# Properties predicted by machine learning for known or invented materials

According to ML-r2SCAN, Co2GaPt [I4/mmm] has a spin polarization P at the Fermi energy of -47 %.
At the ML-r2SCAN level, the niobium manganese aluminum carbide Nb4Mn2Al3C3 [C2/c, No. 15] shows a spin polarization P at the Fermi energy of -2 %.